Approximate values: calculated results with some random noise added.

With the approximate PBE0 functional, the ε(3-/1-) − Ev for a W-on-Hf substitution next to a N-on-O substitution in ordered Hf0.5Zr0.5O2 (Pc, long-range-ordered alloy) (remark: a level of N_O–W_Hf may be missing) works out to 5.19 eV.
Approximate hybrid DFT (HSE06) ε(0/1+) − Ev for a Be vacancy defect next to a F-on-O substitution in wurtzite beryllium monoxide: 1.20 eV.
Approximate PBE0 predicts the ε(3+/4+) − Ev for an O vacancy defect next to an O vacancy defect in monoclinic zirconium(IV) oxide (P2_1/c) to be about 3.63 eV.
In approximate hybrid DFT (HSE06), the ε(1+/3+) − Ev associated with a Te vacancy defect next to an In-on-Cd substitution in zinc-blende cadmium(II) telluride (F-43m) is about 0.68 eV.
The approximate hybrid DFT (HSE06) result for the ε(4-/2-) − Ev of a Ba-on-Hf substitution next to a Ba-on-Hf substitution in monoclinic hafnium(IV) oxide (remark: Ba_Hf–Ba_Hf(-2) has rearranged away from the named sites) is about 1.93 eV.
For a system consisting of a Si-on-Al substitution in wurtzite aluminium nitride (P6_3mc), the approximate PBE0 ε(1-/1+) − Ev is about 6.06 eV.
Approximate DFT (r2SCAN) | a Fe-on-Ga substitution next to a F-on-O substitution in monoclinic gallium sesquioxide | ε(0/1+) − Ev | about 2.38 eV
Within approximate DFT (r2SCAN), the ε(0/1+) − Ev for a F-on-O substitution next to an Al-on-Zr substitution in ordered Hf0.5Zr0.5O2 (Pc, long-range-ordered alloy) comes to -0.2 eV.
We consider a native O interstitial next to a Cl-on-O substitution in monoclinic zirconium(IV) oxide (P2_1/c), for which the approximate DFT (r2SCAN) ε(1-/1+) − Ev is 1.03 eV.
For a Zn-on-Al substitution next to a Hf-on-Al substitution in corundum (aluminum(III) oxide), the ε(0/1+) − Ev expected from approximate DFT (r2SCAN) is about 0.5 eV.
Approximate DFT (r2SCAN) | a Mg-on-Ti substitution next to a Ga-on-Ti substitution in rutile titanium(IV) oxide (remark: sensitive to the host's soft mode; Ga_Ti–Mg_Ti(0) may not be converged) | ε(3-/0) − Ev | about 0.04 eV
Approximate PBE0 predicts the ε(2-/0) − Ev for Zr vacancy in ZrSiO4 (I41/amd) (remark: the host may rearrange around v_Zr(0)) to be about 2.09 eV.
The approximate DFT (r2SCAN) functional places the ε(1+/2+) − Ev for antisite Si on the C sublattice next to a S-on-C substitution in 4H-carborundum at 1.96 eV.
Property: ε(0/1+) − Ev; system: Al on Hf's site next to Zr on Hf's site in HfO2 (Pca21); approximate PBE0 value: about 0.7 eV.
Checked the approximate hybrid DFT (HSE06) ε(2-/1-) − Ev for a Mo vacancy defect next to a W-on-Mo substitution in 2H-moly disulfide (P6_3/mmc) and got about 0.77 eV.
The ε(1-/0) − Ev that approximate DFT (r2SCAN) assigns to interstitial Fe next to substitutional Al in elemental silicon-I (remark: at or just beyond a band edge in HSE06) is 1.0 eV.
